# Neural-network predictions for known or invented materials (not calculations)

P6_3/mmc Li3P(0001) with a Fm-3m ZrO2(111) overlayer
functional: ML-r²SCAN+rVV10 with HSE06 band edges
valence band offset ΔEv (positive if lower in Li3P): -4.0 eV